Q: What does ML-r²SCAN+rVV10 give for the (21-34) facet of ordered Ba<sub>0.5</sub>Ca<sub>0.5</sub>Se in R3m?
A: The E<sub>vac</sub> − E<sub>VBM</sub> is 4.49 eV.

Task: estimate the ML-r2SCAN meta-GGA result for the (20-1) surface of Cs3RbV2O7 in C2/m.
Answer: E<sub>vac</sub> − E<sub>VBM</sub> 4.59 eV

Q: What does ML-r2SCAN meta-GGA give for the (101) facet of InSbS in Pnma?
A: The E<sub>vac</sub> − E<sub>VBM</sub> is 5.28 eV.

Q: What does ML-r2SCAN meta-GGA give for the (001) facet of ordered Si<sub>0.5</sub>Ge<sub>0.5</sub>S<sub>2</sub> in P2<sub>1</sub>/c?
A: The E<sub>vac</sub> − E<sub>VBM</sub> is 6.71 eV.

Task: estimate the ML-r²SCAN+U+rVV10 result for the (20-1) facet of Li<sub>7</sub>Fe<sub>11</sub>O<sub>20</sub> in C2/m.
Answer: E<sub>vac</sub> − E<sub>VBM</sub> 5.17 eV

Task: estimate the ML-r²SCAN+U result for the (01-12) surface of Ca3NiSi2O8 in R-3m.
Answer: E<sub>vac</sub> − E<sub>VBM</sub> 5.34 eV

Q: What does ML-r²SCAN+rVV10 give for the (100) facet of ordered Si<sub>3</sub>As<sub>3.5</sub>P<sub>0.5</sub> in C2?
A: The E<sub>vac</sub> − E<sub>VBM</sub> is 5.27 eV.

Q: What does ML-r2SCAN meta-GGA give for the (100) facet of KSrBiTeO<sub>6</sub> in P2<sub>1</sub>?
A: The E<sub>vac</sub> − E<sub>VBM</sub> is 5.03 eV.